Surrogate-model predictions for possibly hypothetical materials (not first-principles results):

According to ML-r2SCAN, Li in Pd at 750 K has a free energy of segregation to grain boundaries of -0.01 eV. At the ML-r2SCAN+rVV10 level, Ni(001) on MoO3(100) (remark: this method failed a lab check) shows a work of separation of 1.42 J/m². At the ML-r2SCAN+rVV10 level, C9H7ClN2 in P-1 shows a hole mass of 6.7 m_e. According to an ML model of a dielectric-dependent hybrid with spin–orbit coupling, a Sr0.5Pb0.5HfO3/Ba0.5Sr0.5TiO3 heterostructure (substrate: LaScO3(001)) (remark: this method failed a lab check) has an electron barrier from the first layer into the second of -1.42 eV. According to ML-HSE06, Ca4CSeBr4O7 in P-1 has an estimated band gap of 4.48 eV. According to ML-HSE06, PdB7V8O32 in P-1 has an estimated band gap of 2.05 eV. According to ML-r2SCAN, Ba2Mn6Te7S in P2_1/c has an estimated band gap of 1.41 eV. According to ML-r2SCAN, Hf4Al3ZnPt4Rh4 in R-3m has an estimated band gap of 0.00 eV. At the ML-r2SCAN+rVV10 level, a bilayer of AlTe2 (remark: this method failed a lab check) shows a work of separation of 0.284 J/m². According to ML-r2SCAN+rVV10 with HSE06 band edges, Fd-3m C(110) on I4/mmm Ba2ZnN2(001) has a valence offset (film less substrate) of -1.61 eV. At the ML-r2SCAN level, Sc3Th in Cmmm shows a shear modulus of 30.5 GPa. At the ML-r2SCAN with HSE06 band edges level, InAs(001) covered by MoB (remark: this method failed a lab check) shows an electron barrier of -0.36 eV.